Approximate values from a learned model for real and hypothetical materials (not first-principles results):

We ran ML-DFT (r2SCAN) on the (210) surface plane of potassium germanide (space group #218) (from the bulk band edges) and found that its valence band maximum below the vacuum level is 2.7 eV. We ran ML-hybrid DFT (HSE06) on the (10-10) surface plane of La3CuS5 (space group #185) (from the bulk band edges) and found that its valence band maximum below the vacuum level is 5.4 eV. We ran ML-hybrid DFT (HSE06) on the (001) surface plane of CuZn2GaTe4 (space group #121) (from the bulk band edges) and found that its valence band maximum below the vacuum level is 5.1 eV. When the (10-10) surface plane of Cs2PoO3 (space group #150) (from the bulk band edges) is calculated with ML-hybrid DFT (HSE06), the valence band maximum below the vacuum level is 4.8 eV. When the (112) surface plane of zinc orthophosphate (space group #14) (from the bulk band edges) is calculated with ML-DFT (r2SCAN), the valence band maximum below the vacuum level is 8.0 eV. When the (110) surface of RbSO3F (space group P21/c) (from the bulk band edges) is calculated with ML-hybrid DFT (HSE06), the valence band maximum below the vacuum level is 8.5 eV. When the (010) surface plane of RuSbS (space group #14) (from the bulk band edges) is calculated with ML-hybrid DFT (HSE06), the valence band maximum below the vacuum level is 5.4 eV. We ran ML-hybrid DFT (HSE06) on the (001) surface of Sr5Sb4 (space group Cmce) (from the bulk band edges) and found that its valence band maximum below the vacuum level is 2.6 eV. We ran ML-hybrid DFT (HSE06) on the (010) surface plane of barium thiosilicate (space group #40) (from the bulk band edges) and found that its valence band maximum below the vacuum level is 4.9 eV. When the (201) surface of Ba4FeAsO8 (space group Cmmm) (from the bulk band edges) is calculated with ML-r²SCAN+U, the valence band maximum below the vacuum level is 3.7 eV. We ran ML-hybrid DFT (HSE06) on the (0001) surface plane of Ba2SrB6O12 (space group #167) (from the bulk band edges) and found that its valence band maximum below the vacuum level is 6.4 eV. We ran ML-DFT (r2SCAN) on the (001) surface plane of YSc3PdPt3O14 (space group #53) (from the bulk band edges) and found that its valence band maximum below the vacuum level is 5.9 eV. When the (101) surface plane of SrBeO2 (space group #122) (from the bulk band edges) is calculated with ML-DFT (r2SCAN), the valence band maximum below the vacuum level is 4.0 eV. When the (211) surface plane of SrBiAs2Se3 (space group #195) (from the bulk band edges) is calculated with ML-r²SCAN+rVV10, the valence band maximum below the vacuum level is 5.2 eV. We ran ML-DFT (r2SCAN) on the (100) surface plane of CdBeGe2As4 (space group #82) (from the bulk band edges) and found that its valence band maximum below the vacuum level is 4.9 eV. When the (001) surface plane of C18H14N2 (space group #7) (from the bulk band edges) is calculated with ML-hybrid DFT (HSE06), the valence band maximum below the vacuum level is 5.8 eV. When the (110) surface of CuBSe2 (space group I-42d) (from the bulk band edges) is calculated with ML-DFT (r2SCAN), the valence band maximum below the vacuum level is 4.9 eV. When the (110) surface plane of Ag2Cu2TeO6 (space group #12) (from the bulk band edges) is calculated with ML-DFT (r2SCAN), the valence band maximum below the vacuum level is 5.5 eV. When the (110) surface plane of Lu4Ta12O35S (space group #1) (from the bulk band edges) is calculated with ML-hybrid DFT (HSE06), the valence band maximum below the vacuum level is 7.3 eV. We ran ML-r²SCAN+U on the (010) surface plane of Ac3GeGaO6 (space group #15) (from the bulk band edges) and found that its valence band maximum below the vacuum level is 3.3 eV. When the (0001) surface plane of lithium hexafluoroniobate (space group #148) (from the bulk band edges) is calculated with ML-DFT (r2SCAN), the valence band maximum below the vacuum level is 11.0 eV. We ran ML-hybrid DFT (HSE06) on the (11-1) surface of VSe4 (space group C2/c) (from the bulk band edges) and found that its valence band maximum below the vacuum level is 5.4 eV. When the (0001) surface plane of BaTa2O3(PO4)2 (space group #167) (from the bulk band edges) is calculated with ML-DFT (r2SCAN), the valence band maximum below the vacuum level is 5.4 eV. When the (001) surface plane of CsAg3S2 (space group #12) (from the bulk band edges) is calculated with ML-r²SCAN+rVV10, the valence band maximum below the vacuum level is 2.4 eV.